Calculated results with some random noise added

YOF (R-3m), diffusing Hf interstitials in the +2 charge state, rhombohedral, unpaired electrons: 2
functional: approximate r2SCAN
remark: If the spin changes on the way, to 0 unpaired electrons, the barrier in r2SCAN could be as low as 3.91 eV
migration barrier (within the (0 0 1) plane): 3.4 eV

ZrSiO4 (I41/amd), mobile interstitial Ga [+3], zircon-type
functional: approximate r2SCAN
migration barrier (along [0 0 1]): 0.94 eV

fluorite CaF2, Cu on the Ca site paired with a Ca vacancy carrying total charge -2, unpaired electrons: 1
functional: approximate r2SCAN
migration barrier (in all three dimensions): 2.04 eV

BN (P63/mmc), N-site P with an adjacent N vacancy in the +1 charge state, hexagonal
functional: approximate r2SCAN
migration barrier (within the (0 0 1) plane): 5.27 eV